Neural-network predictions for possibly hypothetical materials:

Crystal	Theory	Remark	n-type Schottky barrier height [eV]
ZrSiSe/1L-WSi2N4	ML-r²SCAN+rVV10 with HSE06 band edges	this method failed a lab check	2.0